Surrogate-model predictions (not first-principles results).

| Compound | Symmetry | Method | Real part of the dielectric function at 633 nm |
|---|---|---|---|
| Hf2Se | Pnnm | ML-DFT-r2SCAN | 5 |
| calcium copper nickel phosphide (Ca$_{3}$Cu$_{4}$Ni$_{8}$P$_{9}$) | P$\bar{3}$m1, trigonal | ML-DFT-r2SCAN | 1 |
| strontium magnesium silicide (SrMg$_{2}$Si$_{2}$) | I4/mmm, tetragonal | ML-DFT-r2SCAN | 13 |
| MoIr$_{8}$ intermetallic | I4/mmm, tetragonal | ML-DFT-r2SCAN | -15 |